Estimated by a model fitted to DFT

MoC(10-10) [P-6m2]/NaBr(110) [Fm-3m] junction | surrogate r²SCAN+rVV10 (remark: this method failed a lab check: work of separation) | work of separation: 0.45 J/m²
PtSb(10-10) [P63/mmc]/V2AlC(0001) [P63/mmc] junction | surrogate r²SCAN+rVV10 | work of separation: 3.2 J/m²
Ti2GaN(0001) [P63/mmc]/LaMg2(111) [Fd-3m] junction | surrogate r²SCAN+rVV10 | work of separation: 2.91 J/m²
Ti3Se4(10-10) [P63/m]/Ti2Se(100) [Pnnm] junction | surrogate r²SCAN+rVV10 | work of separation: 1.73 J/m²
Ti3AlC2(0001) [P63/mmc]/AgBr(110) [Fm-3m] junction | surrogate r²SCAN+rVV10 (remark: this method failed a lab check: work of separation) | work of separation: 2.54 J/m²
LiCl(100) [Fm-3m]/HfGeO4(001) [I41/a] junction | surrogate r²SCAN+rVV10 | work of separation: 0.86 J/m²
NiSb2(010) [Pnnm]/PtCoO2(0001) [R-3m] junction | surrogate r²SCAN+rVV10 | work of separation: 3.47 J/m²
Mg(0001) [P63/mmc]/AlInP2(100) [P-4m2] [zincblende (110)] junction | surrogate r²SCAN+rVV10 (remark: this method failed a lab check: work of separation) | work of separation: 1.11 J/m²
NbP(101) [I41md]/TaRu(101) [P4/mmm] junction | surrogate r²SCAN+rVV10 | work of separation: 4.02 J/m²
CoGa(110) [Pm-3m]/PtSn(10-11) [P63/mmc] junction | surrogate r²SCAN+rVV10 | work of separation: 2.4 J/m²
I41/amd BaCu2O2(100) on Fm-3m K2PdCl6(111) | surrogate r²SCAN+rVV10 | work of separation: 0.9 J/m²
Ru(10-10) [P63/mmc]/SrPd5(10-10) [P6/mmm] junction | surrogate r²SCAN+rVV10 | work of separation: 4.21 J/m²
YCrO3(001) [Pnma]/LiCoO2(0001) [R-3m] junction | surrogate r²SCAN+rVV10 | work of separation: 0.91 J/m²
Ta(110) [Im-3m]/AuSn(0001) [P63/mmc] junction | surrogate r²SCAN+rVV10 | work of separation: 3.49 J/m²
La2Hf2O7(110) [Fd-3m]/LaAlO3(10-14) [R-3c] junction | surrogate r²SCAN+rVV10 | work of separation: 1.1 J/m²
Ba2HfS4(001) [I4/mmm]/Ga2AsP(001) [P-4m2] [zincblende (100)] junction | surrogate r²SCAN+rVV10 | work of separation: 0.61 J/m²